CdIn4As4Se (R3m, No. 160) was studied in ML-r2SCAN, where its electron polaron stabilization energy equals 0 meV.
YNi2SnGe (P4/nmm) was studied in ML-r2SCAN, where its imaginary part of the interband dielectric function at 3 eV equals 10.4.
Within ML-r2SCAN, the lanthanum rhodium platinum antimonide La2Rh4PtSb3 (Cmc21, No. 36) is found to have a Debye sound velocity vD of 2.11 km s⁻¹.
Within ML-r2SCAN+rVV10 with HSE06 band edges, Co2MnSi(111) on a Th2N2Te(101) substrate (remark: this method failed a lab check) is found to have an EF − Ev at the interface of 1.35 eV.